Machine-learning estimates, not calculations

Nd (0001) [P6$_{3}$/mmc]/ScGe (001) [Cmcm] interface / ML-estimated r2SCAN+rVV10 / work of separation 2.02 J m-2
B$_{6}$P (0001) [R-3m]/Al$_{6}$Ge$_{5}$ (10-11) [R-3c] interface / ML-estimated r2SCAN+rVV10 / work of separation 2.83 J m-2
Na$_{2}$HgO$_{2}$ (001) [I4/mmm]/La$_{2}$O$_{3}$ (0001) [P-3m1] interface / ML-estimated r2SCAN+rVV10 / work of separation 0.62 J m-2
Fm-3m HfC(100) on Cmcm TiSi2(010) / ML-estimated r2SCAN+rVV10 / work of separation 2.7 J m-2
Ni (111)/fluorite-structured BaF$_{2}$ (110) / ML-estimated r2SCAN+rVV10 (remark: this method failed a lab check: a work of adhesion's change between two substrates) / work of separation 0.51 J m-2
SrSn$_{2}$As$_{2}$ (0001) [R-3m]/Co (111) [Fm-3m] interface / ML-estimated r2SCAN+rVV10 / work of separation 1.5 J m-2
ScB$_{2}$ (0001) [P6/mmm]/BP (111)B [F-43m] interface / ML-estimated r2SCAN+rVV10 (remark: this method failed a lab check: work of separation) / work of separation 3.72 J m-2
YRh$_{2}$ (111) [Fd-3m]/TaN (100) [Fm-3m] interface / ML-estimated r2SCAN+rVV10 / work of separation 2.41 J m-2
GeSe (001) [Pnma]/BiOF (001) [P4/nmm] interface / ML-estimated r2SCAN+rVV10 / work of separation 0.19 J m-2
P4/nmm BaZrN2(001) on I4/mmm BaO2(001) / ML-estimated r2SCAN+rVV10 / work of separation 0.75 J m-2
Cu (100) [Fm-3m]/AgGaS$_{2}$ (103) [I-42d] interface / ML-estimated r2SCAN+rVV10 (remark: this method failed a lab check: work of separation) / work of separation 1.75 J m-2
RbHoO$_{2}$ (10-14) [R-3m]/Ba$_{2}$ZnSb$_{2}$ (110) [Ibam] interface / ML-estimated r2SCAN+rVV10 / work of separation 0.6 J m-2
TiAl (001) [P4/mmm]/SrSn (010) [Cmcm] interface / ML-estimated r2SCAN+rVV10 / work of separation 1.69 J m-2
BaAg$_{5}$ (10-10) [P6/mmm]/BaZnO$_{2}$ (10-10) [P3$_{1}$21] interface / ML-estimated r2SCAN+rVV10 (remark: this method failed a lab check: work of separation) / work of separation 1.46 J m-2
Fm-3m CoSi2(110) on P63/mmc Tb(10-10) / ML-estimated r2SCAN+rVV10 / work of separation 3.55 J m-2
TaSi$_{2}$ (10-11) [P6$_{4}$22]/IrF$_{3}$ (01-12) [R-3c] interface / ML-estimated r2SCAN+rVV10 (remark: this method failed a lab check: work of separation) / work of separation 2.33 J m-2
Nb (111) [Im-3m]/Ta$_{2}$GaC (0001) [P6$_{3}$/mmc] interface / ML-estimated r2SCAN+rVV10 / work of separation 4.31 J m-2
Nb$_{4}$AlC$_{3}$ (0001) [P6$_{3}$/mmc]/Cu$_{3}$Ge (100) [Pmmn] interface / ML-estimated r2SCAN+rVV10 / work of separation 3.97 J m-2
Fm-3m LiCl(100) on P63mc MgTe(10-10) / ML-estimated r2SCAN+rVV10 / work of separation 0.32 J m-2
VP (10-10) [P6$_{3}$/mmc]/CaHCl (001) [P4/nmm] interface / ML-estimated r2SCAN+rVV10 (remark: this method failed a lab check: work of separation) / work of separation 0.2 J m-2
MgCu$_{2}$ (110) [Fd-3m]/Mo$_{3}$Ge (110) [Pm-3n] interface / ML-estimated r2SCAN+rVV10 / work of separation 4.76 J m-2
MgCl$_{2}$ (0001) [P-3m1]/HgCdO$_{2}$ (100) [C2/m] interface / ML-estimated r2SCAN+rVV10 / work of separation 0.31 J m-2
Pt (100) [Fm-3m]/KMgF$_{3}$ (100) [Pm-3m] interface / ML-estimated r2SCAN+rVV10 (remark: this method failed a lab check: work of separation) / work of separation 0.61 J m-2
MgAu (111) [Pm-3m]/LaH$_{2}$ (111) [Fm-3m] interface / ML-estimated r2SCAN+rVV10 / work of separation 1.68 J m-2
As (0001) [R-3m]/La (111) [Fm-3m] interface / ML-estimated r2SCAN+rVV10 / work of separation 1.72 J m-2
Y$_{2}$BiO$_{2}$ (101) [I4/mmm]/Al$_{5}$C$_{3}$N (0001) [P6$_{3}$/mmc] interface / ML-estimated r2SCAN+rVV10 (remark: this method failed a lab check: work of separation) / work of separation 1 J m-2
YAg (111) [Pm-3m]/PdCoO$_{2}$ (0001) [R-3m] interface / ML-estimated r2SCAN+rVV10 / work of separation 4.79 J m-2
Fd-3m LiGa(110) on Fm-3m GdSb(100) / ML-estimated r2SCAN+rVV10 / work of separation 1.28 J m-2
P42/mnm CrO2(101) on P6/mmm SrPd5(10-10) / ML-estimated r2SCAN+rVV10 / work of separation 2.26 J m-2
ScGe$_{2}$ (021) [Cmcm]/LaPt$_{2}$ (110) [Fd-3m] interface / ML-estimated r2SCAN+rVV10 / work of separation 2.83 J m-2
MgO$_{2}$H$_{2}$ (0001) [P-3m1]/SnS$_{2}$ (0001) [P-3m1] interface / ML-estimated r2SCAN+rVV10 / work of separation 0.27 J m-2
Pm-3m TiRu(100) on Pbcn FeAl3Si2(100) / ML-estimated r2SCAN+rVV10 / work of separation 4.89 J m-2